crystal; space group; method; remark; result
Pnma BaI2(001) deposited on P4/nmm WO3(001); -; ML-r²SCAN+rVV10 with HSE06 band edges; -; valence band offset ΔEv (positive if lower in WO3) 1.97 eV
monoclinic Ba1 Fe2 Ge4 Sr2; Cm, #8; ML-r2SCAN; -; rigidity modulus 28.9 GPa
junction between InP0.6875As0.3125 and InP0.125As0.875, pseudomorphic on InP(110); -; ML-HSE06 + spin-orbit coupling; this method failed a lab check; conduction band offset ΔEc (positive if lower in InAs0.3125P0.6875) -0.23 eV
tetragonal In3 Na4 O8 Sc1; I4/m, #87; ML-r2SCAN; -; hole effective mass mh* 3.3 m0